Neural-network predictions for materials that may not exist.

| compound | space group | case | functional | result |
|---|---|---|---|---|
| Ba2RuTaO6 | P63/mmc | at 300 K | ML-r2SCAN+U | lattice thermal conductivity κ_l in the absence of isotopic disorder 5.1 W/(m K) |
| Sr3GeN3 | R-3 | - | ML-DFT-r2SCAN | isotope-pure κ_ph at T = 300 K, averaged over directions (BTE, r2SCAN) 4.9 W/(m K) |
| NdZnSbO | P4/nmm | temperature: 300 | ML-DFT-r2SCAN | isotope-pure κ_ph at T = 300 K, averaged over directions (BTE, r2SCAN) 3.4 W/(m K) |
| C3H3NO2S2 | P21/c | at 300 K | ML-r2SCAN+rVV10 | lattice thermal conductivity κ_l in the absence of isotopic disorder 1.52 W/(m K) |